Rough figures, taken from calculations and perturbed at random

[approximate HSE06] monoclinic ZrO2 in P21/c, Si at a site normally held by Zr adjacent to an empty O lattice site: transition level above valence band (-1/-2) = 4.79 eV